Calculated results with some random noise added

formula & symmetry & case & theory & remark & result \\
\hline
cubic GaAs & - & complex of a Ga-on-As antisite defect and an As vacancy & approximate HSE06 & Ga_As–v_As can rearrange into a lower defect; v_As can rearrange into a lower defect & pairing energy for (Ga_As-V_As)^{×} formed from Ga_As′ + V_As^{•} (positive if bound) 0.33 eV \\
GaN & P63mc & Be migration by the interstitial mechanism, wurtzite, charge +2 & approximate r2SCAN & - & migration energy in the (0 0 1) plane 1.26 eV \\
4H-SiC & P63mc & complex of a F-for-C substitution and a Si vacancy & approximate HSE06 & - & (+2/+1) thermodynamic transition level above the valence band edge 0.74 eV \\
polar orthorhombic HfO2 & - & interstitial Mg (Mg_i) diffusion, q=+2 & approximate HSE06 & - & migration barrier height along [0 0 1] 3 eV \\
zinc-blende Si0.5Ge0.5 & F-43m & complex of a B-for-Ge substitution and a Ge vacancy, compositionally ordered alloy & approximate HSE06 & B_Ge–v_Ge(-1) can rearrange into a lower defect; v_Ge(0) can rearrange into a lower defect & pairing energy for (B_Ge-V_Ge)′ formed from B_Ge′ + V_Ge^{×} (positive if bound) -0.09 eV \\
baddeleyite (ZrO2) & - & complex of a Cl-for-O substitution and interstitial O & approximate HSE06 & Cl_O–O_i(+5) has rearranged away from the named sites; the host may rearrange around Cl_O–O_i(+5); Cl_O–O_i(+5) may not be converged; the host may rearrange around Cl_O(+3) & pairing energy for Fermi level at the host's own trapped hole's level (positive if bound) -0.21 eV \\
beta-Si3N4 & - & complex of a B-for-Si substitution and a P-for-Si substitution & approximate HSE06 & - & pairing energy for E_F at midgap (positive if bound) 0.68 eV \\
Al2O3 & R-3c & Sn migration by the interstitial mechanism, corundum, charge 0 & approximate r2SCAN & In r2SCAN a form with the displaced host atom further from the guest, or the host further rearranged, lies up to 0.4 eV below the lowest compact form & ΔE_m for 3D migration 2.18 eV \\
cubic Sc2O3 & - & complex of a F-for-O substitution and a F-for-O substitution & approximate HSE06 & - & pairing energy for E_F at the CBM (positive if bound) -0.27 eV \\
hexagonal BN & - & complex of a Be-for-B substitution and a C-for-N substitution & approximate HSE06 & - & (0/-1) thermodynamic transition level above the valence band edge 1.94 eV \\
rock-salt MgO & - & interstitial Cr (Cr_i) diffusion, q=+1, unpaired electrons: 5 & approximate r2SCAN & - & ΔE_m for 3D migration 0.92 eV \\
cubic CaF2 & - & complex of an O-for-F substitution and a Ca vacancy & approximate HSE06 & O_F–v_Ca(-3) may not be converged; O_F–v_Ca can rearrange into a lower defect & pairing energy for (O_F-V_Ca)′′′ formed from O_F′ + V_Ca′′ (positive if bound) -1.8 eV \\
InGaZnO4 & P2/m & complex of a Sn-for-In substitution and a Zn-on-Ga antisite defect, compositionally ordered alloy & approximate HSE06 & - & pairing energy for neutral pair from neutral constituents (positive if bound) 1.92 eV \\
rutile SnO2 & P42/mnm & F on O's site next to In on Sn's site & approximate HSE06 & - & pairing energy for (F_O-In_Sn)^{×} formed from F_O^{•} + In_Sn′ (positive if bound) 0.58 eV \\
wurtzite ZnO & - & complex of a Si-for-Zn substitution and an O vacancy & approximate HSE06 & - & pairing energy for (Si_Zn-V_O)^{••} formed from Si_Zn^{••} + V_O^{×} (positive if bound) -0.98 eV \\
wurtzite AlN & P63mc & Ca on Al's site next to a vacancy of N & approximate HSE06 & - & (-1/-2) thermodynamic transition level above the valence band edge 5.71 eV \\
ZB InP & - & complex of a Si-for-In substitution and an In vacancy & approximate HSE06 & Si_In–v_In can rearrange into a lower defect & (-1/-2) thermodynamic transition level above the valence band edge 0.72 eV \\
ordered Hf0.5Zr0.5O2 & Pc & complex of a Si-for-Hf substitution and a Hf vacancy, compositionally ordered alloy & approximate HSE06 & the host may rearrange around Si_Hf–v_Hf(0); v_Hf(0) can rearrange into a lower defect; the host may rearrange around v_Hf(0); v_Hf can rearrange into a lower defect & pairing energy for neutral pair from neutral constituents (positive if bound) 1.39 eV \\
diamond cubic Si & Fd-3m & complex of a substitutional C dopant and interstitial Cr & approximate HSE06 & - & pairing energy for neutral pair from neutral constituents (positive if bound) 0.81 eV \\
In2O3 & Ia-3 & S migration by the vacancy mechanism, bixbyite, on O's site, paired with a vacancy of O, charge +2 & approximate r2SCAN & - & ΔE_m for 3D migration 2.54 eV \\
monoclinic Ga2O3 & - & complex of a Fe-for-Ga substitution and a Zn-for-Ga substitution & approximate HSE06 & - & (+1/0) thermodynamic transition level above the valence band edge 0.29 eV \\
alpha-quartz GeO2 & - & complex of a Hf-for-Ge substitution and interstitial H & approximate HSE06 & the host may rearrange around Hf_Ge–H_i(-1) & (+1/-1) thermodynamic transition level below the conduction band edge 0.7 eV \\
zircon-type ZrSiO4 & - & interstitial In (In_i) diffusion, q=+1 & approximate HSE06 & - & migration barrier height along [0 0 1] 0.13 eV \\
anatase TiO2 & I41/amd & Al on Ti's site next to interstitial H & approximate HSE06 & - & pairing energy for neutral pair from neutral constituents (positive if bound) 2.94 eV \\
HfSiO4 & I41/amd & Al on Si's site next to P on Si's site & approximate HSE06 & - & pairing energy for neutral pair from neutral constituents (positive if bound) 6.44 eV \\
tetragonal SrTiO3 & I4/mcm & complex of a Mg-for-Ti substitution and a Sr vacancy & approximate HSE06 & sensitive to the host's soft mode; the perfect host can distort, which the reference lacks; the host may rearrange around Mg_Ti–v_Sr(0); the host may rearrange around Mg_Ti(0); the host may rearrange around v_Sr(0) & pairing energy for (Mg_Ti-V_Sr)^{×} formed from Mg_Ti^{×} + V_Sr^{×} (positive if bound) 1.1 eV \\
2H-MoS2 & - & complex of a P-for-S substitution and a Re-for-Mo substitution & approximate HSE06 & the donor level of Re_Mo is probably too deep & pairing energy for (P_S-Re_Mo)^{×} formed from P_S′ + Re_Mo^{•} (positive if bound) 0.42 eV \\
low quartz (SiO2) & - & complex of a Mg-for-Si substitution and interstitial H & approximate HSE06 & Mg_Si–H_i(-3) is lower with its parts further apart; the host may rearrange around Mg_Si–H_i(-3); Mg_Si–H_i(-3) may not be converged & pairing energy for (Mg_Si-H_i)′′′ formed from Mg_Si′′ + H_i′ (positive if bound) -1.78 eV \\
zinc-blende GaP & F-43m & complex of a S-for-P substitution and a P vacancy & approximate HSE06 & the host may rearrange around S_P–v_P(0); S_P–v_P can rearrange into a lower defect & (+2/0) thermodynamic transition level above the valence band edge 0.79 eV \\
A-La2O3 & - & complex of a Sr-for-La substitution and a La vacancy & approximate HSE06 & the host may rearrange around Sr_La–v_La(0); the host may rearrange around v_La(0) & pairing energy for neutral pair from neutral constituents (positive if bound) 1.05 eV \\
cuprite (Cu2O) & - & complex of a N-for-O substitution and interstitial H & approximate HSE06 & - & pairing energy for E_F at the VBM (positive if bound) 0.94 eV \\
diamond (C) & - & complex of a substitutional Al dopant and a substitutional N dopant & approximate HSE06 & - & (0/-1) thermodynamic transition level above the valence band edge 4.39 eV \\